Learned estimates of DFT results for possibly hypothetical materials

We ran ML-DFT-r2SCAN on the (001) surface of MoPd5Sn in P4/mmm and found that its vacuum work function is 4.67 eV. When glassy 72.6SnO₂·19.7In₂O₃·7.6Al₂O₃ is calculated with ML-r2SCAN+rVV10 (remark: a learned potential made the glass), the tensile modulus is 125 GPa. We ran ML-r2SCAN+U on CoCuO₈S₂ in Ama2 and found that its electron effective mass is 5.8 m0. When B₉O₁₆Sb in P6̄2m is calculated with ML-DFT-r2SCAN, the enthalpy of formation is -2.35 eV/atom. We ran ML-DFT-HSE06 on Cl₇KSb₂ in P1̄ and found that its predicted energy band gap is 4.28 eV. When MgCd3TeS3 in P3m1 is calculated with ML-DFT-r2SCAN, the optical dielectric constant calculated with r2SCAN is 5.62. When Cu₂N₃Pt₆Ti₇Zr in P3m1 is calculated with ML-DFT-r2SCAN, the enthalpy of formation is -1.15 eV/atom. When GaMg/amorphous ZrO₂ is calculated with ML-DFT-r2SCAN (remark: a learned potential made the glass), the unrelaxed W_sep is 1.90 J/m^2. We ran ML-DFT-r2SCAN on AuZr₂ in C2/m and found that its ωp is 3.16 eV. We ran ML-r2SCAN+rVV10 with HSE06 band edges on Fm-3m ScSe(100) on Ibam Na3AgO2(001) (remark: this method failed a lab check) and found that its ΦBn is 0.40 eV. When Be₄Ge₄ScTa₃ in P3̄m1 is calculated with ML-DFT-r2SCAN, the ρ(300 K) is 24.4 uOhm cm. We ran ML-DFT-r2SCAN on the (101) facet of Al₂O₇Sr₂Ti in P4̄2₁m and found that its ionization potential (IP) is 5.75 eV. We ran ML-r2SCAN+U on Ca₂NbO₆V in P1̄ and found that its electron effective mass is 0.98 m0. When the junction between β-Al₀.₂₅In₀.₂₅Ga₁.₅O₃ and β-Al₁.₂₅In₀.₅Ga₀.₂₅O₃, pseudomorphic on β-Al₁.₅Ga₀.₅O₃(2̄01) is calculated with an ML model of a dielectric-dependent hybrid + spin-orbit coupling (remark: this method failed a lab check), the conduction-band offset (β-Al₁.₂₅In₀.₅Ga₀.₂₅O₃ minus β-Al₀.₂₅In₀.₂₅Ga₁.₅O₃) is 0.48 eV. When Al₂Co₃Cr in P6₃/mmc is calculated with ML-DFT-r2SCAN, the ωp is 2.53 eV. We ran ML-r2SCAN+rVV10 on Sn(100) on LaGaO3(100) (orthorhombic perovskite structure) (remark: this method failed a lab check) and found that its work of separation (WoS) is 0.83 J/m^2.